crystalline Nb3HfC4 on amorphous Al2O3 with 4.5 O/nm² between them was studied in ML-r2SCAN (remark: a learned potential made the glass; this method failed a lab check), where its effective gate work function φ$_{m}$,eff equals 4.06 eV.
A neutral Ge-site vacancy (V$_{\mathrm{Ge}}$) in rhombohedral Ge$_{3}$N$_{4}$ (#166) (in the germanium-rich limit) was studied in ML-r2SCAN+rVV10, where its ΔE$_{f}$ equals 5.66 eV.
bilayer TaTe2 was studied in ML-r2SCAN+rVV10 (remark: this method failed a lab check), where its separation work equals 0.413 J m⁻².
Within ML-r2SCAN+rVV10, Fe(110) (Im$\bar{3}$m) on top of Na$_{2}$S(111) (Fm$\bar{3}$m) (remark: this method failed a lab check) is found to have an interface separation energy of 0.59 J m⁻².
Ga2HfO5 (Pbam) was studied in ML-r2SCAN (remark: without LO-TO splitting), where its ω$_{max}$(Γ) equals 805 cm⁻¹.
Within ML-r2SCAN+rVV10, rhombohedral FrRb$_{2}$TlRe$_{4}$Te$_{10}$ (#146) (temperature: 300) is found to have a κ$_{L}$ (avg., isotopically pure, 300 K, r2SCAN-BTE) of 0.240 W/m-K.
Within ML-r2SCAN, monoclinic Zn$_{2}$Te$_{3}$Mo$_{2}$O$_{17}$ (#7) is found to have an optical permittivity ε$_{opt}$ of 4.41.
orthorhombic NaCaSnInSe$_{4}$ (#74) was studied in ML-r2SCAN (remark: without LO-TO splitting), where its ω$_{max}$(Γ) equals 213 cm⁻¹.